Surrogate-model predictions

surrogate HSE06 predicts that the Pt_Si-Ag_Si complex in 4H-SiC [P63mc] has a binding energy (positive if they attract) (Ag_Si(0) + Pt_Si(+1) → Ag_Si–Pt_Si(+1)) of 0.64 eV.